Estimates from a network trained on simulations for known or invented materials (not calculations)

ML-r2SCAN+rVV10 run on Bi₃Si (Pmm2, orthorhombic) finished: σ_abs/V for a small spherical nanoparticle in water at λ = 400–700 nm = 8.27 μm²/μm³
ML-DFT (r2SCAN) run on Sc₆Zn₂Pd (Immm, orthorhombic) finished: σ_abs/V for a small spherical nanoparticle in water at λ = 400–700 nm = 22.8 μm²/μm³
ML-DFT (r2SCAN) run on BaCr₄P₁₂ (Im3̄, cubic) finished: σ_abs/V for a small spherical nanoparticle in water at λ = 400–700 nm = 6.29 μm²/μm³
ML-DFT (r2SCAN) run on CaYH4 (P4/mmm) finished: σ_abs/V for a small spherical nanoparticle in water at λ = 400–700 nm = 5.64 μm²/μm³
ML-DFT (r2SCAN) run on SrAuGe (P6₃/mmc, hexagonal) finished: σ_abs/V for a small spherical nanoparticle in water at λ = 400–700 nm = 30.9 μm²/μm³
ML-DFT (r2SCAN) run on Ta3SiTi2 (C2221) finished: σ_abs/V for a small spherical nanoparticle in water at λ = 400–700 nm = 12.8 μm²/μm³
ML-DFT (r2SCAN) run on InGa₂Pd₈Pt₆Au₁₆ (Cm, monoclinic) finished: σ_abs/V for a small spherical nanoparticle in water at λ = 400–700 nm = 19.5 μm²/μm³
ML-DFT (r2SCAN) run on Ca₅Ta₅In₅Co₃Rh₂ (P3m1, trigonal) finished: σ_abs/V for a small spherical nanoparticle in water at λ = 400–700 nm = 13.4 μm²/μm³
ML-DFT (r2SCAN) run on Sr4Mg4Zn2Sn3 (R3) finished: σ_abs/V for a small spherical nanoparticle in water at λ = 400–700 nm = 16.1 μm²/μm³
ML-DFT (r2SCAN) run on LaScSi₃ (Cmcm, orthorhombic) finished: σ_abs/V for a small spherical nanoparticle in water at λ = 400–700 nm = 16.7 μm²/μm³
ML-DFT (r2SCAN) run on Cu₃Ca₈ (Pm3̄m, cubic) finished: σ_abs/V for a small spherical nanoparticle in water at λ = 400–700 nm = 62.3 μm²/μm³
ML-DFT (r2SCAN) run on TaCr₂GeB (P3̄1m, trigonal) finished: σ_abs/V for a small spherical nanoparticle in water at λ = 400–700 nm = 12.4 μm²/μm³
ML-DFT (r2SCAN) run on ThMgRh₂ (Fm3̄m, cubic) finished: σ_abs/V for a small spherical nanoparticle in water at λ = 400–700 nm = 15.6 μm²/μm³
ML-DFT (r2SCAN) run on SrHf₂Zn₄ (I4/mmm, tetragonal) finished: σ_abs/V for a small spherical nanoparticle in water at λ = 400–700 nm = 17.3 μm²/μm³
ML-DFT (r2SCAN) run on BaMg4NAl2 (R-3m) finished: σ_abs/V for a small spherical nanoparticle in water at λ = 400–700 nm = 14.8 μm²/μm³
ML-DFT (r2SCAN) run on Pr₂Rh₁₂P₇ (P6̄, hexagonal) finished: σ_abs/V for a small spherical nanoparticle in water at λ = 400–700 nm = 13.0 μm²/μm³
ML-DFT (r2SCAN) run on LaY3Pt3Rh2 (P4/mmm) finished: σ_abs/V for a small spherical nanoparticle in water at λ = 400–700 nm = 16.0 μm²/μm³
ML-r2SCAN+rVV10 run on AgIn2Sb (P4/mmm) finished: σ_abs/V for a small spherical nanoparticle in water at λ = 400–700 nm = 7.12 μm²/μm³
ML-DFT (r2SCAN) run on SrPt₂Sn₂ (P4/nmm, tetragonal) finished: σ_abs/V for a small spherical nanoparticle in water at λ = 400–700 nm = 32.0 μm²/μm³
ML-DFT (r2SCAN) run on BaLi₂In₂Ag₄ (R3m, rhombohedral) finished: σ_abs/V for a small spherical nanoparticle in water at λ = 400–700 nm = 31.8 μm²/μm³
ML-DFT (r2SCAN) run on La₂Co₄VAg (Amm2, orthorhombic) finished: σ_abs/V for a small spherical nanoparticle in water at λ = 400–700 nm = 13.1 μm²/μm³
ML-DFT (r2SCAN) run on NbAuP (Pnma, orthorhombic) finished: σ_abs/V for a small spherical nanoparticle in water at λ = 400–700 nm = 12.3 μm²/μm³
ML-DFT (r2SCAN) run on Ni₃Pt₅ (P6̄m2, hexagonal) finished: σ_abs/V for a small spherical nanoparticle in water at λ = 400–700 nm = 13.7 μm²/μm³
ML-DFT (r2SCAN) run on CdGe₃ (P6₃/mmc, hexagonal) finished: σ_abs/V for a small spherical nanoparticle in water at λ = 400–700 nm = 7.97 μm²/μm³